Approximate values: calculated results with some random noise added.

In approximate dielectric-dependent hybrid + spin-orbit coupling, the electron barrier from the first layer into the second associated with the LaAlO3/YAlxSc1−xO3 (x = 0.75) interface, coherently strained to (001)-oriented LaAlO3 (remark: this method failed a lab check: barrier for electrons) is about 1.55 eV.
If you need the electron barrier from the first layer into the second for Si0.15625Ge0.84375/Si0.9375Ge0.0625 on Si0.90625Sn0.09375(001), approximate HSE06 + spin-orbit coupling gives about -0.59 eV.
Result for the Al0.5Ga0.5As0.875Sb0.125/GaAs interface, coherently strained to (001)-oriented GaAs, approximate HSE06 + spin-orbit coupling level, electron barrier from the first layer into the second: -0.26 eV.
Note that the approximate HSE06 + spin-orbit coupling electron barrier from the first layer into the second for the AlxGa1−xSb (x = 0.5)/GaSb interface, coherently strained to (110)-oriented InAs is -0.24 eV.
For a system consisting of the In0.3125Ga0.6875As0.4375Sb0.5625/GaSb interface, coherently strained to (001)-oriented InAs, the approximate HSE06 + spin-orbit coupling electron barrier from the first layer into the second is 0.4 eV.
The electron barrier from the first layer into the second obtained with approximate HSE06 + spin-orbit coupling for GaAs/Al0.75Ga0.25As0.5P0.5 on GaAs(110) is about -0.09 eV.
Approximate HSE06 + spin-orbit coupling electron barrier from the first layer into the second for the InAs1−xPx (x = 0.0625)/InxAl1−xP (x = 0.75) interface, coherently strained to (001)-oriented InAs0.1875P0.8125: about 0.52 eV.
The electron barrier from the first layer into the second for the Al0.125Ga0.875As0.375P0.625/AlAs interface, coherently strained to (001)-oriented GaAs, according to approximate HSE06 + spin-orbit coupling, is 0.09 eV.
Result for β-AlIn0.5Ga0.5O3/β-Al0.5In0.5GaO3 on β-AlIn0.5Ga0.5O3(010), approximate dielectric-dependent hybrid + spin-orbit coupling level, electron barrier from the first layer into the second: -0.24 eV.
The approximate dielectric-dependent hybrid + spin-orbit coupling electron barrier from the first layer into the second for the KNbxSb1−xO3 (x = 0.75)/KTaO3 interface, coherently strained to (001)-oriented KNb0.75Sb0.25O3 (remark: this method failed a lab check: barrier for electrons) is about 0.60 eV.
According to approximate dielectric-dependent hybrid + spin-orbit coupling, the electron barrier from the first layer into the second for the Sr0.5Pb0.5Hf0.25Ge0.75O3/YAlxIn1−xO3 (x = 0.75) interface, coherently strained to (001)-oriented Sr0.5Pb0.5Hf0.25Ge0.75O3 (remark: this method failed a lab check: barrier for electrons) equals about 2.56 eV.
The electron barrier from the first layer into the second that approximate HSE06 + spin-orbit coupling assigns to the AlAs1−xPx (x = 0.625)/AlAs1−xPx (x = 0.0625) interface, coherently strained to (001)-oriented GaAs0.375P0.625 is about -0.1 eV.
In this work, the electron barrier from the first layer into the second for the GaSb/In0.0625Ga0.9375As0.3125Sb0.6875 interface, coherently strained to (001)-oriented InAs at the approximate HSE06 + spin-orbit coupling level is about -0.3 eV.
[approximate HSE06 + spin-orbit coupling] The electron barrier from the first layer into the second for In0.125Al0.875As0.6875Sb0.3125/Al0.1875Ga0.8125As0.5625Sb0.4375 on InP(001) is -0.31 eV.
